A fitted model's guesses (not first-principles results):

| crystal | theory | remark | work of interfacial separation per unit area [J/m^2] |
|---|---|---|---|
| orthorhombic perovskite-type YAlO<sub>3</sub>(100)/Li(110) interface | ML-r2SCAN+rVV10 | this method failed a lab check | 1.34 |